Surrogate-model predictions

Crystal, Space group, Case, Method, Remark, Result
rutile SnO2, -, Mg_Sn-O_Sn pair, estimated HSE06, -, binding energy (positive if they attract) (Mg_Sn(0) + O_Sn(+1) → Mg_Sn–O_Sn(+1)) 1.92 eV
monoclinic HfO2, -, Li substituting for Hf paired with a Sr atom occupying a Hf site, estimated HSE06, shallow levels aren't counted, 0/-1 ionization level above the VBM 0.99 eV
4H-SiC, -, complex of Pt substituting for C and a W atom occupying a C site, ML-estimated HSE06, -, binding energy (positive if they attract) (Pt_C(-2) + W_C(0) → Pt_C–W_C(-2)) 0.83 eV
diamond cubic Si, Fd-3m, Cu_i interstitial beside Pt in place of one Si atom, surrogate HSE06, -, binding energy (positive if they attract) (Pt_Si(0) + Cu_i(+1) → Pt_Si–Cu_i(+1)) 0.49 eV
diamond-cubic Ge, -, O substituting for Ge next to a K interstitial, ML-estimated HSE06, -, charge-conserving binding energy for O_Ge(0) + K_i(+1) → O_Ge–K_i(+1) 0.98 eV
zirconium dioxide, "P2_1/c, monoclinic", "interstitial vanadium diffusion, monoclinic, q=+1", surrogate r2SCAN, -, migration barrier 2.7 eV
α-Al2O3, -, 1NN complex of the K interstitial with the W_Al substitutional defect, surrogate HSE06, shallow levels aren't counted, +2/+1 transition level relative to the CBM (downward) 3.38 eV
zinc-blende BAs, -, complex of Cd at a B site and Nb at a B site, ML-HSE06, -, binding energy in the neutral charge state 1.2 eV